Neural-network predictions for materials that may not exist (not simulated directly):

With ML-r²SCAN+rVV10 on a learned potential's paths, we obtain for S migration by the interstitial mechanism in CdGaAsS in R3m (path: the easiest) a diffusion energy barrier of 0.51 eV.
Calculations on monoclinic C6H18Ti2O6S2Ca in C2/c with ML-r²SCAN+rVV10 yield a hole effective mass mp* of 7.1 m0.
Calculations on phosphorus-site selenium in monoclinic SnPTe3 in Pc with ML-DD-RSH-CAM (remark: further charges may be stable) yield a (+/0) defect level above the top of the valence band of 0.63 eV.
Calculations on amorphous SiO2/HfO2 with an oxide layer of 75% Ge and 25% Bi with ML-r2SCAN (remark: a learned potential made the glass; this method failed a lab check; the HfO2 is largely crystalline) yield a threshold voltage shift of -0.357 V.
Calculations on the HfGe–CdS(10-10) interface with ML-r2SCAN yield a specific interfacial energy of -0.23 J m-2.
With ML-r²SCAN+rVV10, we obtain for LaBi3O6 in C2/c a hole effective mass mp* of 2.97 m0.
With ML-r2SCAN, we obtain for orthorhombic Nd3BC3 in Cmcm a plasma frequency of 1.56 eV.
With ML-r2SCAN, we obtain for monoclinic LiFe2O2 in P2 a r2SCAN electronic dielectric constant of 7.45.
Calculations on cubic Fe(111) on rhombohedral Bi2Te3(0001) with ML-r²SCAN+rVV10 with HSE06 band edges (remark: this method failed a lab check) yield an n-type SBH of -0.71 eV.
Calculations on amorphous Si67La16Y12Ta5 oxide with ML-r2SCAN (remark: a learned potential made the glass) yield a predicted band gap including tail states of 4.43 eV.
With ML-r²SCAN+rVV10, we obtain for amorphous Si–Lu–Al–O (23.3 at.% Si, 9.2 at.% Lu, 2.8 at.% Al and 64.7 at.% O) (remark: a learned potential made the glass) a gravimetric density of 4.03 g/cm3.
With ML-r²SCAN+rVV10, we obtain for orthorhombic Zr3AlO in Cmcm a predicted electronic band gap of 0.00 eV.